Rough figures, taken from calculations and perturbed at random.

Note that the approximate hybrid DFT (HSE06) migration energy (Em) parallel to [0 1 0] for Ca_i migration in ordered crystalline ZnGaInO4 (q = +2) is 0.9 eV.
In the approximate hybrid DFT (HSE06) description of Ge incorporated on the Zr sublattice adjacent to Sr incorporated on the Zr sublattice in monoclinic ZrO2 (remark: the host may rearrange around Ge_Zr–Sr_Zr(0); the host may rearrange around Sr_Zr(0)), the binding energy Eb (neutral defects, positive = bound) is about 1.59 eV.
If you need the barrier height ΦBn for a Ta3Sn/3C-SiC(110) stack (remark: this method failed its lab check), approximate r²SCAN with HSE06 band edges gives about -0.15 eV.
The predicted binding energy Eb (C_N^0 + Fe_Ga^0 ⇌ (C_N–Fe_Ga)^0, positive = bound) for C incorporated on the N sublattice adjacent to Fe incorporated on the Ga sublattice in wurtzite GaN, using approximate hybrid DFT (HSE06), is about 0.94 eV.
